At the ML-r2SCAN+rVV10 level, glassy Li0.5La0.37Sr0.13O0.93 (remark: a learned potential made the glass) shows a formation energy per atom of -2.93 eV per atom. At the ML-r2SCAN+rVV10 level, glassy In0.48Sn0.35Al0.17O1.67 (remark: a learned potential made the glass) shows a formation energy per atom of -2.00 eV per atom. At the ML-r2SCAN+rVV10 level, amorphous Al44Sn22Zn19Ge15 oxide (remark: a learned potential made the glass) shows a formation energy per atom of -2.33 eV per atom. At the ML-r2SCAN+rVV10 level, amorphous C72H28 at 2.897 g/cm³ (remark: a learned potential made the glass) shows a formation energy per atom of 0.40 eV per atom. According to ML-r2SCAN+rVV10, glassy Bi0.71In0.29O1.5 (remark: a learned potential made the glass) has a formation energy per atom of -1.42 eV per atom. According to ML-r2SCAN+rVV10, glassy phosphorus lanthanum bismuth oxynitride (La/(P+La+Bi) = 0.2, Bi/(P+La+Bi) = 0.09, N/(N+O) = 0.34) (remark: a learned potential made the glass) has a formation energy per atom of -2.09 eV per atom. At the ML-r2SCAN+rVV10 level, amorphous Ta82Al13Hf5 oxide (remark: a learned potential made the glass) shows a formation energy per atom of -3.08 eV per atom. According to ML-r2SCAN+rVV10, glassy Se0.53Te0.31Ge0.16 (remark: a learned potential made the glass) has a formation energy per atom of -0.04 eV per atom. At the ML-r2SCAN+rVV10 level, glassy aluminum bismuth oxynitride (Bi/(Al+Bi) = 0.49, N/(N+O) = 0.26) (remark: a learned potential made the glass) shows a formation energy per atom of -1.92 eV per atom. According to ML-r2SCAN+rVV10, glassy Zr0.36La0.23Si0.23Hf0.18O1.89 (remark: a learned potential made the glass) has a formation energy per atom of -3.56 eV per atom. According to ML-r2SCAN+rVV10, glassy Nb0.46Ta0.39Hf0.11Al0.04O2.41 (remark: a learned potential made the glass) has a formation energy per atom of -3.01 eV per atom. At the ML-r2SCAN+rVV10 level, amorphous Zr39Ti28Ta27Lu6 oxide (remark: a learned potential made the glass) shows a formation energy per atom of -3.39 eV per atom. According to ML-r2SCAN meta-GGA, melt-quenched amorphous Co0.54Zr0.16Lu0.16Cu0.14 (remark: a learned potential made the glass) has a formation energy per atom of -0.07 eV per atom. At the ML-r2SCAN+rVV10 level, melt-quenched amorphous Mo0.66Ca0.34 (density 2.787 g/cm³) (remark: a learned potential made the glass) shows a formation energy per atom of 0.46 eV per atom. According to ML-r2SCAN+rVV10, glassy Te0.66Ta0.13Se0.13S0.08 (remark: a learned potential made the glass) has a formation energy per atom of -0.13 eV per atom. According to ML-r2SCAN+rVV10, glassy Bi0.73Nb0.27O1.77 (remark: a learned potential made the glass) has a formation energy per atom of -1.86 eV per atom. According to ML-r2SCAN+rVV10, amorphous Hf78Ta14Ba8 oxide (remark: a learned potential made the glass) has a formation energy per atom of -3.62 eV per atom. At the ML-r2SCAN+rVV10 level, glassy Ga0.55Zn0.3Sn0.15O1.42 (remark: a learned potential made the glass) shows a formation energy per atom of -1.85 eV per atom. According to ML-r2SCAN+rVV10, glassy boron oxynitride (N/(N+O) = 0.66) (remark: a learned potential made the glass) has a formation energy per atom of -1.44 eV per atom. At the ML-r2SCAN+rVV10 level, amorphous C80W15H5 at 2.909 g/cm³ (remark: a learned potential made the glass) shows a formation energy per atom of 0.54 eV per atom. According to ML-r2SCAN+rVV10, glassy hafnium silicon oxynitride (Si/(Hf+Si) = 0.15, N/(N+O) = 0.77) (remark: a learned potential made the glass) has a formation energy per atom of -2.07 eV per atom. At the ML-r2SCAN+rVV10 level, glassy niobium silicon aluminum oxynitride (Si/(Nb+Si+Al) = 0.45, Al/(Nb+Si+Al) = 0.09, N/(N+O) = 0.16) (remark: a learned potential made the glass) shows a formation energy per atom of -2.60 eV per atom. According to ML-r2SCAN+rVV10, glassy In0.78Ge0.22O1.61 (remark: a learned potential made the glass) has a formation energy per atom of -1.78 eV per atom. At the ML-r2SCAN+rVV10 level, glassy hafnium strontium oxynitride (Sr/(Hf+Sr) = 0.33, N/(N+O) = 0.18) (remark: a learned potential made the glass) shows a formation energy per atom of -3.22 eV per atom. At the ML-r2SCAN+rVV10 level, melt-quenched amorphous Ta0.52Co0.48 (density 2.179 g/cm³) (remark: a learned potential made the glass) shows a formation energy per atom of 0.11 eV per atom. At the ML-r2SCAN+rVV10 level, glassy Si0.7Ta0.3O2.15 (remark: a learned potential made the glass) shows a formation energy per atom of -2.98 eV per atom. According to ML-r2SCAN+rVV10, glassy Sn0.52In0.25W0.23O2.1 (remark: a learned potential made the glass) has a formation energy per atom of -1.88 eV per atom. At the ML-r2SCAN+rVV10 level, glassy Al0.67Nb0.26La0.07O1.76 (remark: a learned potential made the glass) shows a formation energy per atom of -3.16 eV per atom. According to ML-r2SCAN+rVV10, amorphous N59Si17Ni14Cl10 at 1.725 g/cm³ (remark: a learned potential made the glass) has a formation energy per atom of -0.42 eV per atom. At the ML-r2SCAN+rVV10 level, amorphous Ni48La24Ta17Pb11 oxide (remark: a learned potential made the glass) shows a formation energy per atom of -2.56 eV per atom. At the ML-r2SCAN+rVV10 level, glassy Y0.84Hf0.12Sn0.04O1.58 (remark: a learned potential made the glass) shows a formation energy per atom of -3.73 eV per atom. At the ML-r2SCAN+rVV10 level, glassy Ti0.49Al0.23Zr0.2Hf0.08O1.89 (remark: a learned potential made the glass) shows a formation energy per atom of -3.40 eV per atom.